Estimates, from a fitted model

compound | ML-estimated melting point [K]
Ba0.8Sr0.2Fe2S2.53Se0.46: 1439
ClO (Fdd2): 158
LiSb: 800
SrHg2MgSe4: 1125
Gd4Ge3O12: 1994
Mg2ScGe2: 1459
Yb2Zn2O5: 2104
Cs12Sb4S13: 927
Cs3NaGe3Se8 (P4/nbm): 847
Co1.6Ir0.4FeSi: 1495
GaRhF6: 1051
In2Cu3O6: 1621
Cu3O11Si4: 1366
Ba13Ca2: 919
NaAs: 859
MgSb4 (P41212): 759